Q: What does ML-r2SCAN+rVV10 with HSE06 band edges give for Pa-3 PdSb2(110) on R-3c InF3(10-14) (remark: this method failed a lab check)?
A: The electron barrier is 1.40 eV.

Q: What does ML-HSE06+SOC give for In0.125Ga0.875As0.25Sb0.75/Hg0.0625Zn0.9375Se0.125Te0.875 on GaSb(001) (remark: this method failed a lab check)?
A: The electron barrier from the first layer into the second is 0.69 eV.

Task: estimate the ML-r²SCAN result for K2V3Br9 (C2/m, No. 12).
Answer: electronic permittivity 3.87

Q: What does ML-r2SCAN+rVV10 with HSE06 band edges give for the interface between Bi (0001) and ZnAl2O4 (001)?
A: The electron barrier is 2.68 eV.

Q: What does ML-r2SCAN+rVV10 with HSE06 band edges give for a H interstitial (H_i) in KDyS2 (R-3m, No. 166) (in the growth environment that most promotes this defect) (remark: further charges may be stable)?
A: The formation energy with Fermi level in mid gap is 1.72 eV.

Q: What does ML-r²SCAN give for Y4ScMg (P4/mmm, No. 123)?
A: The estimated band gap is 0.00 eV.

Task: estimate the ML-r2SCAN+rVV10 result for S11H7ClGe4O (P-1, No. 2).
Answer: hole mass 4.9 m_e

Task: estimate the ML-r²SCAN result for CdTi3N2 (R-3m, No. 166).
Answer: plasma frequency 2.80 eV

Task: estimate the ML-r2SCAN+rVV10 with HSE06 band edges result for the interface between RuAl (110) and Y2SiO5 (001).
Answer: electron barrier 3.19 eV

Q: What does ML-r2SCAN with HSE06 band edges give for interstitial Mg in Mg2Mo3S8 (R-3) (in the growth that favours it most) (remark: further charges may be stable)?
A: The formation energy with Fermi level in mid gap is 1.19 eV.

Q: What does ML-r2SCAN on a learned potential's paths give for B diffusion via vacancies in NdNiB (P4/nmm, No. 129) (path: the easiest)?
A: The migration barrier is 2.61 eV.

Task: estimate the ML-r2SCAN on a learned potential's paths result for Pd diffusion via vacancies in Mo2NiPd2 (Immm, No. 71) (path: the easiest).
Answer: migration barrier 1.22 eV